crystal; method; remark; barrier height ΦBn [eV]
TaGe2 (0001) (P6222)/LaAlO3 (110) (Pm-3m) stack; ML-r²SCAN+rVV10 with HSE06 band edges; this method failed a lab check; 1.0
P6/mmm TaB2(10-12) on Immm Sr2PdO3(001); ML-r²SCAN+rVV10 with HSE06 band edges; this method failed a lab check; 0.5
NiSi (001) (Pnma)/Sb2S3 (100) (Pnma) stack; ML-r²SCAN+rVV10 with HSE06 band edges; this method failed a lab check; 0.6
TiC (100) (Fm-3m)/PbSb2O6 (11-20) (P-31m) stack; ML-r²SCAN+rVV10 with HSE06 band edges; this method failed a lab check; 1.2